1. Mn in the Pt matrix (T = 750 K): ML-DFT-r2SCAN free energy of grain boundary segregation 0.09 eV
2. MnSb2F6 [C2/c]: ML-r²SCAN+U and HSE06 low-frequency dielectric constant 10.0
3. amorphous Te0.72Si0.14Sb0.14: ML-DFT-r2SCAN (remark: a learned potential made the glass) DC dielectric constant 24.5
4. amorphous Al0.7Si0.25Ta0.05O1.68: ML-DFT-r2SCAN (remark: a learned potential made the glass) formation energy -3.05 eV atom⁻¹
5. sodium tantalate/potassium niobate on a (001) AgTa0.25Sb0.75O3 substrate: an ML model of a dielectric-dependent hybrid + SOC (remark: this method failed a lab check) valence-band offset (NaTaO3 minus KNbO3) -0.26 eV
6. K2ZnZrSe4 [No. 70]: ML-r²SCAN and r²SCAN+rVV10 low-frequency dielectric constant 8.4
7. GaAs0.5Sb0.5/In0.5Ga0.5As0.875Sb0.125 on a (001) AlAs0.125Sb0.875 substrate: ML-HSE06 + SOC (remark: this method failed a lab check) valence-band offset (GaAs0.5Sb0.5 minus In0.5Ga0.5As0.875Sb0.125) 0.21 eV
8. Zn0.1875Cd0.8125Se/Cd0.25Mg0.75S0.6875Se0.3125 on a (001) InP substrate: ML-HSE06 + SOC (remark: this method failed a lab check) conduction-band offset (Cd0.25Mg0.75S0.6875Se0.3125 minus Zn0.1875Cd0.8125Se) 0.89 eV
9. FeAu3O6 [C2/m], at 300 K: ML-r²SCAN+U kL (no isotope scattering) 18.7 W/m-K
10. lanthanum antimonide/a-ZrO2 gate stack: ML-DFT-r2SCAN (remark: a learned potential made the glass) rigid work of separation 2.18 J/m²
11. Hf3SiO8 [No. 121], copper at the hafnium position (Cu_Hf): ML-r²SCAN with HSE06 band edges (remark: further charges may be stable) acceptor ionization energy (0/1-) 1.34 eV
12. largely disordered LaNi/a-SiO2 gate stack: ML-DFT-r2SCAN (remark: a learned potential made the glass; this method failed a lab check) effective work function 2.97 eV